{"compound": "Zn7Pt", "space_group": "Pma2", "method": "ML-r2SCAN", "(ρλ)_max (worst transport axis) [×10⁻¹⁶ Ω m²]": 13.4}
{"compound": "LaAu3", "space_group": "Pmmn", "method": "ML-r2SCAN", "(ρλ)_max (worst transport axis) [×10⁻¹⁶ Ω m²]": 29.8}
{"compound": "Ge4Pb2CO", "space_group": "P-3m1", "method": "ML-r2SCAN", "(ρλ)_max (worst transport axis) [×10⁻¹⁶ Ω m²]": 152}
{"compound": "Pd4ZnAl", "space_group": "C2/c", "method": "ML-r2SCAN", "(ρλ)_max (worst transport axis) [×10⁻¹⁶ Ω m²]": 14.7}